a-As-Se-Te (26 at.% Se and 19 at.% Te, balance As) by ML-r²SCAN+rVV10 (remark: a learned potential made the glass) → density 4.83 g/cm³
Ag$_{20}$ZnNb$_6$Zr$_3$Y$_2$ (R3m) by ML-r2SCAN → bulk modulus 118 GPa
Ru$_2$PaSi$_2$ (I4/mmm) by ML-r2SCAN → shear modulus 98 GPa
Sn$_2$In$_2$PdCs$_3$ (Pmmn), (2 0 1) facet by ML-r²SCAN+rVV10 → ionization potential 2.41 eV
Ta7Cu23Ag6O3 (Pmmn) by ML-r2SCAN → bulk modulus 169 GPa
amorphous Ta69Y22Bi9 oxynitride with 50% N by ML-r²SCAN+rVV10 (remark: a learned potential made the glass) → formation energy -2.24 eV/atom
HfO$_2$ covered by Nb$_3$Co by ML-r2SCAN (remark: a learned potential made the glass; this method failed a lab check) → effective work function 3.76 eV
a-Te-Sb-As (11 at.% Sb and 2 at.% As, balance Te) by ML-r²SCAN+rVV10 (remark: a learned potential made the glass) → formation energy 0.10 eV/atom
a-Se-Sb-As-Si (21 at.% Sb, 9 at.% As and 5 at.% Si, balance Se) by ML-HSE06 (remark: a learned potential made the glass) → estimated gap without tail states 1.95 eV
RbSc$_3$Se$_2$O$_{14}$H$_6$ (R$\bar{3}$m) by ML-r²SCAN+U and HSE06 → static dielectric constant 8.2
Zn$_2$Zr$_3$Si$_3$ (Cmcm) by ML-r2SCAN → estimated band gap 0.00 eV
RhTe$_2$/monolayer MoSSe (Se side down) contact by ML-r²SCAN+rVV10 → unrelaxed work of separation 0.32 J/m²
CaAlSiN3 (Cc) by ML-r2SCAN → shear modulus 102 GPa
PtSi$_2$As$_4$ (P$\bar{3}$), neutral As vacancy, As-rich by ML-r²SCAN+rVV10 → formation energy 2.62 eV
PaGdRa$_2$O$_6$ (Fm$\bar{3}$m) by ML-r2SCAN (remark: without LO-TO splitting) → highest zone-center phonon 706 cm-1
Pnnm FeAs2(101) on Pmc21 ScAlN2(010) [wurtzite (10-10)] by ML-r²SCAN+rVV10 (remark: this method failed a lab check) → work of separation 2.00 J/m²
Sr$_{0.5}$Pb$_{0.5}$TiO$_3$/Ba$_{0.5}$Sr$_{0.5}$TiO$_3$ heterojunction on a (001) Ba$_{0.5}$Sr$_{0.5}$TiO$_3$ substrate by an ML model of a dielectric-dependent hybrid+SOC (remark: this method failed a lab check) → hole barrier from the first layer into the second 0.74 eV
Fe-B-Co amorphous alloy (11 at.% B and 3 at.% Co, balance Fe) by ML-r2SCAN (remark: a learned potential made the glass) → density 7.52 g/cm³
Ti$_{10}$Sc$_5$N$_{18}$ (C2/m) by ML-r2SCAN → shear modulus 150 GPa
amorphous lanthanum silicon titanium oxide (La$_{0.55}$Si$_{0.4}$Ti$_{0.05}$O$_{1.725}$) by ML-r2SCAN (remark: a learned potential made the glass) → estimated gap with tail states 4.04 eV
Ga$_2$YLaN$_4$ (Pccm) by ML-r2SCAN (remark: without LO-TO splitting) → highest zone-center phonon 713 cm-1
Cu$_2$Hf (P6$_3$/mmc) by ML-r2SCAN → formation energy -0.13 eV/atom
AlAsSb (87.5% Sb)/InAsP (50% P) heterojunction on a (001) In$_{0.5625}$Ga$_{0.4375}$As substrate by ML-HSE06+SOC (remark: this method failed a lab check) → electron barrier from the first layer into the second -0.85 eV
Rh$_9$Ga$_2$In$_2$Al$_3$Mg (Pmc2$_1$) by ML-r²SCAN, quasi-harmonic to first order → mean linear thermal expansion at 300 K by r2SCAN 9.6 10⁻⁶/K
NaSr3GeS3 (I-43m), neutral S vacancy, S-rich by ML-r2SCAN → formation energy 5.02 eV
HfSr$_6$O$_8$ (Fm$\bar{3}$m), O vacancy, in the growth that favours it most by ML-r²SCAN with HSE06 band edges (remark: further charges may be stable) → formation energy with Fermi level in mid gap -0.65 eV
Al$_{0.6875}$Ga$_{0.3125}$As$_{0.5625}$P$_{0.4375}$/GaAsP (18.75% P) heterojunction on a (001) AlP substrate by ML-HSE06+SOC (remark: this method failed a lab check) → electron barrier from the first layer into the second 0.35 eV
Pd$_2$AgY$_2$ (C2/m) by ML-r2SCAN → formation energy -0.70 eV/atom
NiRu$_2$ (Pnma), neutral Ru vacancy, Ru-rich by ML-r2SCAN → formation energy 1.83 eV
Ni$_3$Mg$_5$O$_8$ (R$\bar{3}$m) by ML-r²SCAN+U → bulk modulus 182 GPa
bcc Ra (110) with a fcc Au (111) overlayer by ML-r²SCAN+rVV10 (remark: this method failed a lab check) → work of separation 1.97 J/m²
fcc Th (111)/rosiaite-type PbSb$_2$O$_6$ (10$\bar{1}$1) stack by ML-r²SCAN+rVV10 with HSE06 band edges (remark: this method failed a lab check) → electron barrier 0.27 eV